Crystal	Space group	Case	Theory	Result
hexagonal Li2Ta9TiN12	P-6m2	Ti and N on each other's sites, charge: 0	ML-r²SCAN	energy to exchange two nearby atoms 8.3 eV
monoclinic In6CP2S3	C2/m	-	ML-r2SCAN+rVV10	plasma frequency 3.9 eV
monoclinic Ga2O3(100)/K3OI(100) heterojunction	-	-	ML-r2SCAN+rVV10 with HSE06 band edges	valence offset (film less substrate) -2.1 eV
monoclinic N6SnTe3S2	C2/m	-	ML-HSE	estimated band gap 1.0 eV
YH2/InGaP2(110) stack	-	-	ML-r²SCAN	interface energy -0.4 J/m²
LaB2O4Br	P-1	-	ML-r²SCAN	energy of formation -2.9 eV/atom
triclinic CaGa4Bi2O10	P1	-	ML-r2SCAN+U	mean electron mass 1.2 m_e
Nb7Ge	P21/m	(110) surface	ML-RPBE	adsorption energy of H by RPBE -0.9 eV